Estimates for ideal, clean interfaces

ML-predicted r2SCAN+rVV10 gives the orthorhombic FeAl6(100)/tetragonal CuInSe2(101) interface (remark: this method failed a lab check: work of separation) a work of separation W_sep of 1.29 J m-2. ML-predicted r2SCAN+rVV10 predicts that the rhombohedral Ti5Al2C3(0001)/hexagonal Co(0001) interface has a work of separation W_sep of 5.09 J m-2. ML-predicted r2SCAN+rVV10 gives P4mm PbTiO3(100) on P63/mmc YSF(10-10) a work of separation W_sep of 0.67 J m-2. ML-predicted r2SCAN+rVV10 predicts that the rhombohedral As(0001)/cubic CdTe(100) interface (remark: this method failed a lab check: work of separation) has a work of separation W_sep of 0.31 J m-2. ML-predicted r2SCAN+rVV10 gives the tetragonal CuInSe2(101)/cubic AgBr(111) interface a work of separation W_sep of 0.57 J m-2. ML-predicted r2SCAN+rVV10 gives the trigonal Ta2C(0001)/W(111) [Pm-3n] interface a work of separation W_sep of 5.67 J m-2. ML-predicted r2SCAN+rVV10 predicts that the TaN(10-11) [P-6m2]/tetragonal CoPt(100) interface has a work of separation W_sep of 4.88 J m-2. ML-predicted r2SCAN+rVV10 predicts that the tetragonal Nb3Si2(110)/tetragonal CaCrO4(101) interface (remark: this method failed a lab check: work of separation) has a work of separation W_sep of 2.83 J m-2. ML-predicted r2SCAN+rVV10 gives the tetragonal Pt2Si(112)/tetragonal TiAl(001) interface a work of separation W_sep of 4.58 J m-2. ML-predicted r2SCAN+rVV10 predicts that CuAu(101) on scheelite-structured HfGeO4(001) (remark: this method failed a lab check: a work of adhesion's change between two substrates) has a work of separation W_sep of 0.75 J m-2. ML-predicted r2SCAN+rVV10 predicts that the cubic PrCd(100)/hexagonal HfB2(0001) interface has a work of separation W_sep of 3.94 J m-2. ML-predicted r2SCAN+rVV10 gives the tetragonal KrF2(112)/tetragonal AgLaOS(102) interface a work of separation W_sep of 1.11 J m-2. ML-predicted r2SCAN+rVV10 gives the cubic Nb3Au(110)/monoclinic BiO2(111) interface (remark: this method failed a lab check: work of separation) a work of separation W_sep of 6.82 J m-2. ML-predicted r2SCAN+rVV10 predicts that the tetragonal IrO2(101)/rhombohedral LiRhO2(0001) interface (remark: this method failed a lab check: work of separation) has a work of separation W_sep of 1.05 J m-2. ML-predicted r2SCAN+rVV10 gives the tetragonal Ba2Nb5O9(001)/hexagonal YSi2(10-11) interface a work of separation W_sep of 0.93 J m-2. ML-predicted r2SCAN+rVV10 gives the orthorhombic SrNbO3(010)/orthorhombic SrHfO3(101) interface (remark: this method failed a lab check: work of separation) a work of separation W_sep of 2.95 J m-2. ML-predicted r2SCAN+rVV10 gives the tetragonal V3S(101)/rhombohedral TeO3(01-12) interface (remark: this method failed a lab check: work of separation) a work of separation W_sep of 7.64 J m-2. ML-predicted r2SCAN+rVV10 predicts that the orthorhombic BiInO3(010)/rhombohedral Ba2NF(10-14) interface has a work of separation W_sep of 1.04 J m-2. ML-predicted r2SCAN+rVV10 predicts that the cubic YbIn(100)/cubic K(111) interface has a work of separation W_sep of 0.98 J m-2. ML-predicted r2SCAN+rVV10 gives the orthorhombic HfSi2(001)/cubic VTc(110) interface a work of separation W_sep of 4.4 J m-2. ML-predicted r2SCAN+rVV10 gives Re(0001) on FeB-structured TiB(210) (remark: this method has passed no lab check, and failed one on pairs that react) a work of separation W_sep of 5.64 J m-2. ML-predicted r2SCAN+rVV10 predicts that the cubic Na(110)/cubic Co2FeAl(100) interface has a work of separation W_sep of 1.41 J m-2. ML-predicted r2SCAN+rVV10 predicts that the hexagonal CrSb(10-10)/tetragonal PdHg(111) interface has a work of separation W_sep of 1.85 J m-2. ML-predicted r2SCAN+rVV10 predicts that Pm-3m YMg(110) on Pm-3m KMgF3(100) (remark: this method failed a lab check: work of separation) has a work of separation W_sep of 0.61 J m-2.